Estimated by a model fitted to DFT

compound & method & remark & ideal work of separation [J m⁻²] \\
\hline
Cmcm TaB(001) on P-6m2 TaN(11-20) & surrogate r²SCAN+rVV10 & - & 3.8 \\
ZrMo2(111) [Fd-3m] on TaB2(0001) [P6/mmm] & surrogate r²SCAN+rVV10 & - & 6.6 \\
Ti6O(10-10) [P-31c] on Rb2PtC2(11-20) [P-3m1] & surrogate r²SCAN+rVV10 & this method failed a lab check: work of separation & 1.7 \\
Pm-3m ScAl3(111) on P-3m1 Ni2In3(0001) & surrogate r²SCAN+rVV10 & - & 1.8 \\
Co2MnAl(100) [Fm-3m] on KH(100) [Fm-3m] & surrogate r²SCAN+rVV10 & this method failed a lab check: work of separation & 1.1 \\
Nb3Sn(100) [Pm-3n] on TbMg(110) [Pm-3m] & surrogate r²SCAN+rVV10 & - & 2.4 \\
WC(11-20) [P-6m2] on RbO(011) [Immm] & surrogate r²SCAN+rVV10 & this method failed a lab check: work of separation & 0.5 \\
Fm-3m La(111) on Pm-3m TlCl(110) & surrogate r²SCAN+rVV10 & this method failed a lab check: work of separation & 1.2 \\